Neural-network predictions for known or invented materials.

Calculations on ZnRe2O8 (zinc perrhenate) in P-3m1 with ML-r2SCAN yield a vibrational free energy at 100 K of 68.7 meV per atom.